Estimated by a model fitted to DFT

| Crystal | Symmetry | Case | Method | Remark | Result |
|---|---|---|---|---|---|
| α-quartz silica | - | sulfur-nitrogen pair (S(O)–N(i)) | estimated DFT-HSE06 | - | binding energy (positive if they attract) (S_O(0) + N_i(0) → S_O–N_i(0)) 0.66 eV |
| θ-alumina | C2/m | barium interstitial migration, q=+2 | estimated DFT-HSE06 | - | migration barrier 1.18 eV |
| beta-silicon nitride | - | sulfur-zirconium pair (S(N)–Zr(Si)) | ML-predicted DFT-HSE06 | - | binding energy (positive if they attract) (S_N(-1) + Zr_Si(-2) → S_N–Zr_Si(-3)) 0.37 eV |
| gallium arsenide | - | hydrogen-sodium pair (H(i)–Na(i)) | ML-DFT-HSE06 | - | binding energy (positive if they attract) (H_i(-1) + Na_i(+1) → H_i–Na_i(0)) 0.73 eV |
| HZO | Pc | beryllium-vacancy pair (Be(Zr)–V(Zr)), ordered alloy | ML-estimated DFT-HSE06 | - | binding energy (positive if they attract) (Be_Zr(-2) + v_Zr(-4) → Be_Zr–v_Zr(-6)) -0.5 eV |
| alpha-quartz germanium dioxide | P3121 | chlorine-potassium pair (Cl(i)–K(i)) | surrogate DFT-HSE06 | shallow levels aren't counted | transition level above valence band (+2/+1) 2.56 eV |
| anatase titanium dioxide | I41/amd | aluminum-phosphorus pair (Al(Ti)–P(O)) | ML-estimated DFT-HSE06 | shallow levels aren't counted | transition level above valence band (+4/+2) 2.83 eV |
| magnesium oxide | - | boron-carbon pair (B(Mg)–C(O)) | ML-estimated DFT-HSE06 | - | binding energy (positive if they attract) (B_Mg(+1) + C_O(+2) → B_Mg–C_O(+3)) 2.84 eV |
| wurtzite BeO | P63mc | Ba on Be's site next to P on Be's site | estimated DFT-HSE06 | - | binding energy (positive if they attract) (between neutral defects) 0.7 eV |
| aluminum nitride | - | tantalum interstitial migration, q=+1 | ML-DFT-HSE06 | - | migration barrier 2.1 eV |
| gallium nitride | - | iodine-titanium pair (I(N)–Ti(Ga)) | surrogate DFT-HSE06 | - | binding energy (positive if they attract) (I_N(+2) + Ti_Ga(+1) → I_N–Ti_Ga(+3)) -0.71 eV |
| hexagonal lanthanum oxide | - | tellurium-copper pair (Te(O)–Cu(i)) | ML-DFT-HSE06 | - | binding energy (positive if they attract) (Te_O(0) + Cu_i(+2) → Te_O–Cu_i(+2)) 0.53 eV |
| rutile tin dioxide | - | niobium-tantalum pair (Nb(Sn)–Ta(Sn)) | ML-predicted DFT-HSE06 | - | binding energy (positive if they attract) (Nb_Sn(+1) + Ta_Sn(+1) → Nb_Sn–Ta_Sn(+2)) -0.22 eV |
| cubic yttrium oxide | Ia-3 | beryllium-nickel pair (Be(Y)–Ni(i)) | ML-predicted DFT-HSE06 | shallow levels aren't counted | transition level above valence band (-2/-3) 5.56 eV |
| diamond-cubic Ge | Fd-3m | As on Ge's site next to Co on Ge's site | ML-predicted DFT-HSE06 | - | binding energy (positive if they attract) (between neutral defects) 0.94 eV |
| 3C-silicon carbide | F-43m | oxygen interstitial migration, q=-2 | surrogate DFT-r2SCAN | - | migration barrier 2.89 eV |
| sphalerite (zinc sulfide) | - | carbon-vacancy pair (C(S)–V(S)) | surrogate DFT-HSE06 | shallow levels aren't counted | transition level above valence band (0/-2) 2.37 eV |
| diamond cubic Si | Fd-3m | interstitial Co next to interstitial Fe | ML-estimated DFT-HSE06 | - | binding energy (positive if they attract) (Co_i(0) + Fe_i(0) → Co_i–Fe_i(0)) 0.34 eV |
| bixbyite indium oxide | Ia-3 | iron-gallium pair (Fe(In)–Ga(In)) | ML-DFT-HSE06 | - | binding energy (positive if they attract) (Fe_In(0) + Ga_In(0) → Fe_In–Ga_In(0)) -0.02 eV |
| m-hafnium oxide | - | lithium-nitrogen pair (Li(Hf)–N(i)) | ML-estimated DFT-HSE06 | - | binding energy (positive if they attract) (Li_Hf(-3) + N_i(+1) → Li_Hf–N_i(-2)) 2.16 eV |
| hcp cobalt | P63/mmc | diffusion of the La(Co)-V(Co) complex | ML-DFT-r2SCAN | - | migration barrier 1.41 eV |
| monoclinic zirconia | - | calcium-cadmium pair (Ca(Zr)–Cd(Zr)) | surrogate DFT-HSE06 | shallow levels aren't counted | transition level above valence band (-2/-4) 2.02 eV |
| gallium antimonide | - | calcium-beryllium pair (Ca(Ga)–Be(i)) | ML-predicted DFT-HSE06 | shallow levels aren't counted | transition level above valence band (+1/-1) 0.68 eV |
| diamond (carbon) | - | vacancy-fluorine pair (V(C)–F(i)) | surrogate DFT-HSE06 | - | binding energy (positive if they attract) (v_C(+2) + F_i(-1) → v_C–F_i(+1)) 5.55 eV |
| beta-Ga2O3 | C2/m | W on Ga's site next to Y on Ga's site | ML-predicted DFT-HSE06 | shallow levels aren't counted | transition level above valence band (+3/+2) 1.8 eV |
| InGaZnO4 | P2/m | As on Ga's site next to interstitial F, an ordered alloy | ML-estimated DFT-HSE06 | - | binding energy (positive if they attract) (Fermi level at the valence band's top) -0.44 eV |
| ZnO | P63mc | Ni migration by the vacancy mechanism, wurtzite, on Zn's site, paired with a vacancy of Zn, charge 0 | surrogate DFT-HSE06 | - | migration barrier 1.37 eV |
| zinc-blende SiGe | - | complex formed by substitutional vanadium on the silicon site and a hydrogen interstitial defect, ordered alloy | ML-predicted DFT-HSE06 | shallow levels aren't counted | transition level above valence band (0/-1) 0.86 eV |
| zinc-blende boron arsenide | - | arsenic-magnesium pair (As(B)–Mg(B)) | surrogate DFT-HSE06 | - | binding energy (positive if they attract) (As_B(+2) + Mg_B(-1) → As_B–Mg_B(+1)) 0.86 eV |
| cadmium telluride | - | diffusion of the N(Te)-V(Te) complex, q=+3 | ML-DFT-r2SCAN | - | migration barrier 1.22 eV |
| α-tin monoxide | - | bromine-titanium pair (Br(O)–Ti(Sn)) | ML-predicted DFT-HSE06 | - | binding energy (positive if they attract) (Br_O(+1) + Ti_Sn(0) → Br_O–Ti_Sn(+1)) 0.1 eV |
| zinc telluride | - | hafnium-sulfur pair (Hf(Zn)–S(Te)) | estimated DFT-HSE06 | - | binding energy (positive if they attract) (Hf_Zn(+2) + S_Te(0) → Hf_Zn–S_Te(+2)) 0.11 eV |